Neural-network predictions for possibly hypothetical materials (not simulated directly).

When a-Ta0.8Al0.2O2.3/1L MoTe2 is calculated with ML-r2SCAN with hybrid band edges (remark: a learned potential made the glass; this method failed a lab check), the ΔE_c (Ta0.8Al0.2O2.3 relative to MoTe2) is 0.59 eV.

We ran ML-r2SCAN with hybrid band edges on a-Nb0.7Ca0.3O2.05/4H-SiC (remark: a learned potential made the glass; this method failed a lab check) and found that its ΔE_c (Nb0.7Ca0.3O2.05 relative to 4H-SiC) is -0.24 eV.